an ML model of a learned potential gives amorphous Sb18Si12S62Se8 a density of 3.02 g/cm³. an ML model of a learned potential gives amorphous aluminum silicon oxynitride (Si/(Al+Si) = 0.49, N/(N+O) = 0.36) a density of 2.81 g/cm³. an ML model of a learned potential gives amorphous Ge0.22As0.25Te0.07Se0.46 a density of 4.36 g/cm³. an ML model of a learned potential gives amorphous Mg0.61Al0.39O1.2 a density of 2.91 g/cm³. an ML model of a learned potential predicts that amorphous silicon lanthanum aluminum oxynitride (La/(Si+La+Al) = 0.37, Al/(Si+La+Al) = 0.22, N/(N+O) = 0.38) has a density of 4.46 g/cm³. an ML model of a learned potential gives amorphous Si0.58Sc0.42O1.79 a density of 2.80 g/cm³. an ML model of a learned potential gives amorphous lanthanum silicon oxynitride (Si/(La+Si) = 0.3, N/(N+O) = 0.12) a density of 5.40 g/cm³. an ML model of a learned potential gives amorphous Ge0.22Si0.08Sb0.04Te0.11S0.55 a density of 2.96 g/cm³. an ML model of a learned potential predicts that amorphous Sb8Ga6Se86 has a density of 4.42 g/cm³. an ML model of a learned potential predicts that amorphous strontium silicon oxynitride (Si/(Sr+Si) = 0.46, N/(N+O) = 0.17) has a density of 3.76 g/cm³. an ML model of a learned potential gives amorphous magnesium silicon oxynitride (Si/(Mg+Si) = 0.31, N/(N+O) = 0.06) a density of 2.82 g/cm³. an ML model of a learned potential gives amorphous silicon yttrium magnesium oxynitride (Y/(Si+Y+Mg) = 0.29, Mg/(Si+Y+Mg) = 0.17, N/(N+O) = 0.31) a density of 3.60 g/cm³. an ML model of a learned potential gives amorphous Ta54Si38Y8 oxide a density of 5.06 g/cm³. an ML model of a learned potential predicts that amorphous Si0.47La0.42Ti0.11O1.79 has a density of 4.33 g/cm³. an ML model of a learned potential predicts that amorphous Al0.43Si0.32Y0.15Sc0.1O1.66 has a density of 3.14 g/cm³. an ML model of a learned potential predicts that amorphous silicon tantalum lanthanum oxynitride (Ta/(Si+Ta+La) = 0.29, La/(Si+Ta+La) = 0.28, N/(N+O) = 0.34) has a density of 5.63 g/cm³.